Estimated by a model fitted to DFT

Calculations on the Al(110)/NdOBr(001) interface with ML-estimated r2SCAN+rVV10 (remark: this method failed a lab check: work of separation) yield a work of separation (WoS) of 0.28 J/m2. Calculations on the Mg<sub>2</sub>Ge(111)/RbLuS<sub>2</sub>(10-14) interface with ML-estimated r2SCAN+rVV10 yield a work of separation (WoS) of 0.67 J/m2. With ML-estimated r2SCAN+rVV10, we obtain for the HoAs(100)/cubic CdS(110) interface (remark: this method failed a lab check: work of separation) a work of separation (WoS) of 0.97 J/m2. With ML-estimated r2SCAN+rVV10, we obtain for Fm-3m HfN(100) on Cmcm Zr3AlN(010) a work of separation (WoS) of 2.69 J/m2. With ML-estimated r2SCAN+rVV10, we obtain for the AgInSe<sub>2</sub>(101)/ZnTe(110) interface a work of separation (WoS) of 0.3 J/m2. With ML-estimated r2SCAN+rVV10, we obtain for the TaS<sub>2</sub>(0001)/Si(111) interface (remark: this method failed a lab check: work of separation) a work of separation (WoS) of 1.6 J/m2. Calculations on P42/mnm TaO2(100) on Pbcm PbO(100) with ML-estimated r2SCAN+rVV10 (remark: this method failed a lab check: work of separation) yield a work of separation (WoS) of 0.44 J/m2. Calculations on the Ru<sub>2</sub>Si(001)/NiSi(011) interface with ML-estimated r2SCAN+rVV10 yield a work of separation (WoS) of 3.28 J/m2. With ML-estimated r2SCAN+rVV10, we obtain for the GaAs(110)/BiPO<sub>4</sub>(10-10) interface a work of separation (WoS) of 0.34 J/m2. With ML-estimated r2SCAN+rVV10, we obtain for the NaErS<sub>2</sub>(10-14)/CaGeN<sub>2</sub>(001) interface a work of separation (WoS) of 1.19 J/m2. Calculations on the Pd<sub>7</sub>Se<sub>2</sub>(001)/Nb<sub>2</sub>GaC(0001) interface with ML-estimated r2SCAN+rVV10 yield a work of separation (WoS) of 4.17 J/m2. Calculations on the Cu(110)/NaScO<sub>2</sub>(0001) interface with ML-estimated r2SCAN+rVV10 (remark: this method failed a lab check: work of separation) yield a work of separation (WoS) of 0.59 J/m2. Calculations on the V<sub>2</sub>C(110)/ZrMo<sub>2</sub>(100) interface with ML-estimated r2SCAN+rVV10 yield a work of separation (WoS) of 4.78 J/m2. Calculations on the TaNi<sub>3</sub>(001)/YSF(0001) interface with ML-estimated r2SCAN+rVV10 (remark: this method failed a lab check: work of separation) yield a work of separation (WoS) of 0.71 J/m2. With ML-estimated r2SCAN+rVV10, we obtain for the Fe<sub>3</sub>Al(100)/PdTe(10-10) interface a work of separation (WoS) of 2.59 J/m2. Calculations on Pm-3m HfRu(110) on Fm-3m RbCl(110) with ML-estimated r2SCAN+rVV10 (remark: this method failed a lab check: work of separation) yield a work of separation (WoS) of 0.55 J/m2. With ML-estimated r2SCAN+rVV10, we obtain for the CoGa(110)/InN(11-20) interface (remark: this method failed a lab check: work of separation) a work of separation (WoS) of 1.81 J/m2. With ML-estimated r2SCAN+rVV10, we obtain for the LaZn(110)/SrBiO<sub>3</sub>(10-1) interface (remark: this method failed a lab check: work of separation) a work of separation (WoS) of 3.83 J/m2. Calculations on I4/mcm Zr2Si(211) on Cmcm SrSn(010) with ML-estimated r2SCAN+rVV10 yield a work of separation (WoS) of 1.3 J/m2. Calculations on the cuprite-structured Cu<sub>2</sub>O(111)/CuZn(110) interface with ML-estimated r2SCAN+rVV10 (remark: this method failed a lab check: a work of adhesion's change between two substrates) yield an interfacial cleavage energy of 1.93 J/m2. Calculations on the Y<sub>2</sub>BiO<sub>2</sub>(101)/Nb(110) interface with ML-estimated r2SCAN+rVV10 yield a work of separation (WoS) of 2.08 J/m2. With ML-estimated r2SCAN+rVV10, we obtain for the ScB<sub>2</sub>(11-20)/SrMoO<sub>4</sub>(001) interface (remark: this method failed a lab check: work of separation) a work of separation (WoS) of 1.37 J/m2. Calculations on V(110) on BeO(11−20) (wurtzite structure) with ML-estimated r2SCAN+rVV10 (remark: this method failed a lab check: a work of adhesion's change between two substrates) yield an interfacial cleavage energy of 1.52 J/m2. Calculations on the PrPt<sub>2</sub>(100)/Ag<sub>2</sub>ZnSnS<sub>4</sub>(001) interface with ML-estimated r2SCAN+rVV10 (remark: this method failed a lab check: work of separation) yield a work of separation (WoS) of 2.24 J/m2. Calculations on the Ca<sub>2</sub>SnO<sub>4</sub>(101)/HgCdTe<sub>2</sub>(112) [zincblende (110)] interface with ML-estimated r2SCAN+rVV10 yield a work of separation (WoS) of 0.61 J/m2. With ML-estimated r2SCAN+rVV10, we obtain for the CaAg(001)/MgI<sub>2</sub>(0001) interface (remark: this method failed a lab check: work of separation) a work of separation (WoS) of 0.27 J/m2. Calculations on Fm-3m AcH2(111) on C2/m Pt3Si(110) with ML-estimated r2SCAN+rVV10 yield a work of separation (WoS) of 2.91 J/m2. Calculations on the Mn<sub>2</sub>Au(110)/Nb(110) interface with ML-estimated r2SCAN+rVV10 yield a work of separation (WoS) of 3.51 J/m2. Calculations on the Rb<sub>2</sub>PbCl<sub>6</sub>(110)/GeS(001) interface with ML-estimated r2SCAN+rVV10 yield a work of separation (WoS) of 0.3 J/m2. With ML-estimated r2SCAN+rVV10, we obtain for the SrMnO<sub>3</sub>(100)/Cu<sub>3</sub>TaS<sub>4</sub>(110) interface a work of separation (WoS) of 1.06 J/m2. Calculations on the Pd<sub>3</sub>P<sub>2</sub>S<sub>8</sub>(0001)/KYS<sub>2</sub>(0001) interface with ML-estimated r2SCAN+rVV10 yield a work of separation (WoS) of 0.31 J/m2. With ML-estimated r2SCAN+rVV10, we obtain for the PtIn<sub>2</sub>(110)/RbO(011) interface (remark: this method failed a lab check: work of separation) a work of separation (WoS) of 0.48 J/m2.